Calculated results with some random noise added

HfO2 [Pca21], La on Hf's site next to Y on Hf's site / approximate HSE06 (remark: the host may rearrange around La_Hf–Y_Hf(+2); the host may rearrange around La_Hf–Y_Hf(+1)) / (2+/1+) thermodynamic transition level above the valence band edge 0.45 eV